Estimated by a model fitted to DFT

Pnma PtSi(011) on I4/mmm Ca2ZnN2(001); estimated r2SCAN+rVV10 (remark: this method failed a lab check: work of separation); work of separation: 2.08 J/m²